Estimated by a model fitted to DFT

formula	symmetry	case	functional	remark	result
Al2O3	-	-3 state of Lu on the Al site paired with a Al vacancy, θ-phase	estimated r2SCAN	-	activation energy for migration 2.81 eV
bulk 2H-MoS2	-	nearest-neighbour pair of O occupying one S site and Te at a site normally held by S	estimated HSE06	-	energy lowering upon pairing, O_S(0) + Te_S(0) → O_S–Te_S(0) 0.15 eV
HfZrO4	Pc	La on Hf's site next to interstitial Cu, an ordered alloy	ML-HSE06	shallow levels aren't counted	(+2/+1) level measured from the valence band maximum 0.77 eV
bixbyite Y2O3	-	C replacing an Y atom paired with an extra, interstitial Fe atom	ML-predicted HSE06	-	E_B (neutral) 2.4 eV